Estimates, from a fitted model

Columns: ML-estimated energy of formation [eV/atom]; ML-estimated volume per atom [Å^3]; ML-estimated thermal conductivity [W/(m K)]; ML-estimated Debye temperature [K]
CaMg(GeO3)2 -2.60 11.7 5.4 519
CuH2 0.13 7.4 5.9 412
Y2Cd2O5 -2.74 14.5 3.78 362
PdSi2 -0.33 15.4 29.5 353
Ag3CuSe2 -0.17 19.5 0.284 162
Sc3IrBr -1.15 22 5.3 263
Ir2N2O -0.03 10.5 28.9 371
Cu2CrGa -0.08 13.1 30.8 299
LaPrS3 -2.41 25 1.39 287
BiTaRu3O10 -1.60 11.5 3.40 434
Mg0.2Mn2.8O4 -2.11 10.7 4.40 498
beryllium arsenide (Be3As2) -0.28 14.3 16.2 495
CsBrO2Cl2 -0.82 27 0.55 124
NdIO -2.98 25 2.86 203
ZnH12O6F2 -1.29 8.4 1.59 370
Cd2C3 0.50 14.4 12.0 328